Learned estimates of DFT results for possibly hypothetical materials

amorphous As77La23 oxide by ML-r²SCAN (remark: a learned potential made the glass) -> estimated electronic band gap taking tail states into account 3.48 eV
TaRuAs (space group F-43m), S on As's site, in the growth that favours it most by ML-r²SCAN with HSE06 band edges (remark: further charges may be stable) -> formation energy for EF in the middle of the band gap 1.70 eV
CsNbF6 (space group C2/c, no. 15) by ML-r²SCAN+rVV10 -> estimated bandgap 6.03 eV
silicon aluminum lanthanum oxide glass (Si0.43Al0.29La0.28O1.715) by ML-r²SCAN (remark: a learned potential made the glass) -> estimated electronic band gap taking tail states into account 4.41 eV
K8Ag8Bi7GdCl40 (space group P-1, no. 2), (023) face by ML-r²SCAN -> ionization potential (IP) 6.32 eV
PbTiO3 (space group Pbcm) by ML-r²SCANh -> electronic part of the relative permittivity (εel) 4.67
SrMnIrO6 (space group P312) by ML-r²SCAN+U (remark: without LO-TO splitting) -> ω_max(Γ) 705 cm-1
SrMn4O8 (space group R-3m, no. 166), V_O^0 center, oxygen chemical potential at its upper limit by ML-r²SCAN+U -> ΔEf 2.92 eV